Within an ML model of a dielectric-dependent hybrid+SOC, the junction between β-(Al<sub>x</sub>Ga<sub>1−x</sub>)<sub>2</sub>O<sub>3</sub> (x = 0.375) and β-AlGaO<sub>3</sub>, coherently strained to (010)-oriented β-In<sub>0.25</sub>Ga<sub>1.75</sub>O<sub>3</sub> (remark: this method failed a lab check) is found to have a conduction band discontinuity ΔE<sub>c</sub> (positive if higher in β-AlGaO<sub>3</sub>) of 0.30 eV.